Ac2Y2LuBO9 in P3_1, #144 by ML-r2SCAN meta-GGA → effective mass (holes) 4.7 m₀
MgGa2O4 in Cm, #8 by ML-r2SCAN meta-GGA → effective mass (holes) 3.7 m₀
Ti2SnGeS3O3 in P-1 by ML-r2SCAN+rVV10 → effective mass (holes) 0.79 m₀
CaBi2O4 in Cmce, #64 by ML-HSE06 with spin-orbit coupling where it matters, averaged at 300 K, over all directions → HSE06 mean hole effective mass mh* 1.81 m₀
NiRe2O8 in P-1, #2 by ML-r2SCAN+U+rVV10 → effective mass (holes) 5.5 m₀
LaAgGe3P2Se3 in P-31c, #163 by ML-r2SCAN+rVV10 → effective mass (holes) 0.71 m₀
CsBe2Br5 in C2 by ML-r2SCAN+rVV10 → effective mass (holes) 4.4 m₀
Zn(IO4)2 in R-3, #148 by ML-r2SCAN+rVV10 → effective mass (holes) 6.1 m₀
Ag2TeSO7 in C2/m by ML-r2SCAN meta-GGA → effective mass (holes) 3.4 m₀
CsV3O6(TeO3)2 in P63 by ML-r2SCAN meta-GGA → effective mass (holes) 5.5 m₀
Ca23HgSb8(AlO3)8 in P3, #143 by ML-r2SCAN, without spin-orbit coupling, averaged at 300 K, over all directions → direction-averaged hole mass 0.93 m₀
(NH4)2SiF6 in P-1 by ML-r2SCAN+rVV10 → effective mass (holes) 16.8 m₀